Neural-network predictions for real and hypothetical materials (not simulated directly):

Calculations on BaZn2P2 (space group #62) with ML-r²SCAN+rVV10 and r²SCAN yield a Fröhlich α (electrons) of 0.7. With ML-DFT (r2SCAN), we obtain for CoPt(CN)6 (space group #225) a calculated density of 2.4 g/cm^3. With ML-DFT (r2SCAN), we obtain for Ag7Te4 (space group #215) a density of states at the Fermi level of 0.41 per eV per atom. Calculations on RbNbF4 (space group P21/c) with ML-r²SCAN+U yield a volume per atom of 17 Å³ per atom. Calculations on Pr3SbO7 (space group #214) with ML-r²SCAN shifted to the HSE06 gap yield an absorption coefficient at 589 nm from direct transitions of 0 per μm. With ML-DFT (r2SCAN), we obtain for Rb3Mg2Cd5As11 (space group F-43m) a vibrational Helmholtz energy A_vib at 100 K of 16 meV/atom. With ML-DFT (r2SCAN), we obtain for LaPdSi3 (space group #107) a lowest-energy plasmon of 15 eV. With ML-DFT (r2SCAN), we obtain for Mg2Sc4Ag2Pt6Au (space group #99) an E_coh with spin-orbit coupling of 4.9 eV/atom. With ML-r²SCAN+rVV10, we obtain for Ba3NiSb (space group P21/m) a d ln μ/d ln V of the magnetic moment μ of 1.0. Calculations on Y6NiIn2 (space group #189) with ML-DFT (r2SCAN) yield a real dielectric function ε_1(633 nm) of 0. With ML-hybrid DFT (HSE06), we obtain for KTl3Cr2O8 (space group #164) an estimated band gap in the presence of spin-orbit coupling of 3.3 eV. With ML-r²SCAN+U, we obtain for NaCaMnO4 (space group Pnma) a separation of the two highest valence bands in the VBM spin channel of 0.00 eV. Calculations on NbAu9In2 (space group P4/mmm) with ML-DFT (r2SCAN) yield a Fermi-surface rms average of v_F of 5.6 ×10⁵ m/s. With ML-r²SCAN+U, we obtain for HfNb2O7 (space group #15) (absolute temperature 300 K) a lattice thermal conductivity of a polycrystal with 100 nm grains of 3.4 W/(m K). Calculations on Zr6PdBa2 (space group #189) with ML-DFT (r2SCAN) yield an absorptive part of the interband relative permittivity at 0.75 eV of 51. Calculations on ThCoC2 (space group #38) with ML-DFT (r2SCAN) yield an absorptive part of the interband relative permittivity at 1 eV of 15. Calculations on YTiPtGa (space group #186) with ML-DFT (r2SCAN) yield an estimated band gap in the presence of spin-orbit coupling of 0.0 eV. With ML-DFT (r2SCAN), we obtain for Ca2SiPt4Pb4 (space group #99) a reflectance at a wavelength of 650 nm of 59 %. With ML-HSE06+SOC, we obtain for the junction between In0.3125Ga0.6875As0.75Sb0.25 and GaAs1−xSbx (x = 0.6875), (001) orientation, at the in-plane lattice constant of In0.25Al0.75As an estimated bandgap of GaAs0.3125Sb0.6875 of 0.7 eV. With ML-r²SCAN+rVV10, we obtain for Cu6Sn5(110) (C2/c) on top of Mo3Si(110) (Pm-3n) a ΔΦ (Cu6Sn5 relative to Mo3Si) of 0.5 eV. With ML-r²SCAN with HSE06 band edges, we obtain for a film of LaPd5 on Si(100), with interfacial Te (remark: this method failed a lab check) a Schottky barrier to the valence band of 0.7 eV. With ML-hybrid DFT (HSE06), we obtain for FeN2S2 (space group #12) an estimated minimum direct band gap of 1.7 eV. Calculations on SrCa2Hg33Pd3 (space group #38) with ML-DFT (r2SCAN) yield a reflectance at a wavelength of 550 nm of 67 %. Calculations on BaSrMg2Si2 (space group #164) with ML-DFT (r2SCAN) yield a mean acoustic wave velocity of 3.4 km s⁻¹.